Estimates for ideal, clean interfaces

We ran ML-estimated r2SCAN+rVV10 on Pbcm TlF(100) on P63mc AlN(10-10) and found that its work of interfacial separation is 0.56 J m⁻². We ran ML-estimated r2SCAN+rVV10 on a film of Sr3BiN (110) on rhombohedral Ga2O3 (01-12) and found that its work of interfacial separation is 1.74 J m⁻². When a film of Mo (110) on Cu3NbS4 (110) is calculated with ML-estimated r2SCAN+rVV10 (remark: this method failed a lab check: work of separation), the work of interfacial separation is 2.09 J m⁻². We ran ML-estimated r2SCAN+rVV10 on a film of Cu (111) on SrCN2 (01-12) (remark: this method failed a lab check: work of separation) and found that its work of interfacial separation is 0.85 J m⁻². We ran ML-estimated r2SCAN+rVV10 on a film of TiSi (001) on TiO2 (101) (I41/amd) (remark: this method failed a lab check: work of separation) and found that its work of interfacial separation is 1.07 J m⁻². We ran ML-estimated r2SCAN+rVV10 on a film of ZrC (100) on ZrSi2 (001) and found that its work of interfacial separation is 2.31 J m⁻². When a film of ε-GaSe (0001) on RbO (011) is calculated with ML-estimated r2SCAN+rVV10, the work of interfacial separation is 0.25 J m⁻². When a film of TaRu (110) on Ni2In3 (10-10) is calculated with ML-estimated r2SCAN+rVV10, the work of interfacial separation is 3.75 J m⁻². We ran ML-estimated r2SCAN+rVV10 on a film of ZrN (100) on MgCl2 (0001) (remark: this method failed a lab check: work of separation) and found that its work of interfacial separation is 0.57 J m⁻². We ran ML-estimated r2SCAN+rVV10 on Re(0001) on NiSi2(110) (fluorite structure) (remark: this method has passed no lab check, and failed one on pairs that react) and found that its work of separation (WoS) is 4.15 J m⁻². We ran ML-estimated r2SCAN+rVV10 on I4/mmm NbPd3(001) on Pnma SrRuO3(010) and found that its work of interfacial separation is 4.3 J m⁻². When a film of Ag3Sn (001) on KAlF4 (102) is calculated with ML-estimated r2SCAN+rVV10 (remark: this method failed a lab check: work of separation), the work of interfacial separation is 0.26 J m⁻². We ran ML-estimated r2SCAN+rVV10 on a film of HfTe2 (0001) on KDyS2 (0001) (remark: this method failed a lab check: work of separation) and found that its work of interfacial separation is 0.28 J m⁻². We ran ML-estimated r2SCAN+rVV10 on the Tl (0001)–TaN-terminated Ta2N (−12−11) interface (remark: this method has passed no lab check, and failed one on pairs that react) and found that its work of separation (WoS) is 1.67 J m⁻². We ran ML-estimated r2SCAN+rVV10 on a film of GeSb2Te4 (0001) on Ag2O3 (010) and found that its work of interfacial separation is 1.85 J m⁻². We ran ML-estimated r2SCAN+rVV10 on the Al (111)–Pd2Si (10−11) interface (remark: this method has passed no lab check, and failed one on pairs that react) and found that its work of separation (WoS) is 2.71 J m⁻².